Values estimated by a neural network for real and hypothetical materials.

amorphous Bi88B12 oxynitride with 19% N
functional: ML-r2SCAN+rVV10
remark: a learned potential made the glass
E: 44.1 GPa

orthorhombic La2Mo2O7 (Pnnm, no. 58)
functional: ML-r2SCAN
conduction-band effective mass: 2.8 m0